Estimates, from a fitted model

For each compound: ML-estimated fundamental gap [electron-volts]; ML-estimated thermal conductivity [W/(m K)]
Bi₁.₅Sb₀.₅Te₂S = 0.28 0.77
BaLi₂SiSe₄ = 3.21 1.44
SrGaSnN3 = 2.10 6.2
Gd₀.₅La₀.₅AgSe₂ = 1.54 0.61
Pr₅H₃As₂S₉ = 2.08 1.19
Pb₀.₅₅₂Cd₀.₂₅₁₂Co₀.₀₂₁₈Mn₀.₁₇₅F₂ = 4.59 0.88
NbHMo2O7 = 1.58 3.33
CrSCl = 1.62 6.5
Ga₄C₃ = 1.57 10.3
Ba₃O₈Rb₂Sn₂ = 3.74 1.60
Nd₂SiTe₅ = 0.85 0.81
PdSe₁.₂S₀.₈ = 0.59 14.5
NbFe0.9Ga0.1O4 = 2.04 3.24
tetragonal Sr₂.₄Ba₀.₆NiN₂O (space group No. 123) = 0.96 1.88
Zn₀.₈₆Mn₀.₁₄S = 3.47 4.75
LiGaGe₂Se₅.₄S₀.₆ = 2.54 1.10
Ge₀.₂₅Te₀.₂Pb₀.₇₅S₀.₈ = 0.91 0.448
MgSnS₂ = 1.78 1.77
Zr2FeS2N2 = 1.40 5.1
BeCu₂SiSe₄ = 2.74 2.54
Sr₂ErCl₇ = 6.49 0.89
Li₃SeF₀.₂H₀.₈ = 4.04 2.18
Cu₂ZnSn₀.₇₃Si₀.₂₇S₄ = 1.74 2.71
CrFe0.98B0.02Bi2O6 = 2.07 2.25
Li₃.₉Rb₀.₁H₃₀S₂O₂₃ = 7.06 1.20
Cs₂AgBi₀.₂₆Sb₀.₇₄Br₆ = 2.14 0.350
MgAs₂Se₄ = 1.53 1.46
tetragonal Cd₀.₂Hg₀.₈C₂N₂ (space group No. 122) = 5.41 1.62
Ba₈Mn₀.₂Sb₃.₈H₂O = 0.72 0.95
Ga₂Zn₃Se₆ = 2.41 3.82
monoclinic Na₀.₂K₀.₈CoSi₂O₆ (space group No. 15) = 2.94 3.77
Sr₃BiP₂.₈₅As₀.₁₅O₁₂ = 4.00 1.44